Surrogate-model predictions

hexagonal LaCu2 (0001) grown on cubic Fe (110)
functional: surrogate r²SCAN+rVV10
work of separation: 2.9 J/m²

Im-3m Mo(110) on P6/mmm NdGa2(10-11)
functional: surrogate r²SCAN+rVV10
work of separation: 3.4 J/m²

monoclinic HfSe3 (001) grown on orthorhombic Sc2S3 (001)
functional: surrogate r²SCAN+rVV10
work of separation: 0.5 J/m²

trigonal Co2AlSi2 (01-11) grown on cubic Cs (110)
functional: surrogate r²SCAN+rVV10
work of separation: 0.9 J/m²

K (110) on a Sr-terminated SrHfO3 (101) substrate
functional: surrogate r²SCAN+rVV10
remark: this method failed a lab check: a work of adhesion's change between two substrates
work of separation: 0.3 J/m²

hexagonal Zr5Al3C (10-10) grown on orthorhombic FeAl3Si2 (001)
functional: surrogate r²SCAN+rVV10
work of separation: 2.9 J/m²

cubic Ni3Ge (111) grown on tetragonal SeO2 (100)
functional: surrogate r²SCAN+rVV10
remark: this method failed a lab check: work of separation
work of separation: 0.7 J/m²

tetragonal Zr2Si (211) grown on cubic Na (100)
functional: surrogate r²SCAN+rVV10
work of separation: 1.1 J/m²

cubic LiZn (100) grown on tetragonal Rb2HgO2 (001)
functional: surrogate r²SCAN+rVV10
remark: this method failed a lab check: work of separation
work of separation: 0.7 J/m²

hexagonal Ta3AlC2 (0001) grown on trigonal HfS2 (0001)
functional: surrogate r²SCAN+rVV10
remark: this method failed a lab check: work of separation
work of separation: 1.8 J/m²

hexagonal TaB2 (10-11) grown on orthorhombic MoP2 (010)
functional: surrogate r²SCAN+rVV10
work of separation: 1.6 J/m²

tetragonal MoSi2 (001) grown on hexagonal Pd2Si (10-10)
functional: surrogate r²SCAN+rVV10
work of separation: 3.4 J/m²

tetragonal MoSi2 (110) grown on orthorhombic Ag3PS4 (010)
functional: surrogate r²SCAN+rVV10
remark: this method failed a lab check: work of separation
work of separation: 1.3 J/m²

tetragonal Ni2B (101) grown on orthorhombic ZrPtGe (001)
functional: surrogate r²SCAN+rVV10
work of separation: 3.6 J/m²

R-3m RbHoO2(10-14) on R-3c LaAlO3(11-20)
functional: surrogate r²SCAN+rVV10
work of separation: 1.1 J/m²

tetragonal InGaAs2 (001) [zincblende (100)] grown on trigonal CaMg2As2 (10-11)
functional: surrogate r²SCAN+rVV10
work of separation: 0.8 J/m²